Estimated by a model fitted to DFT

* P6_3/mmc PtSb(10-11) with a Fm-3m Al(110) overlayer: surrogate r2SCAN+rVV10 W_sep 3 J/m²
* P4/mmm TaRu(110) with a Pm-3m Ti3AlC(100) overlayer: surrogate r2SCAN+rVV10 W_sep 4.6 J/m²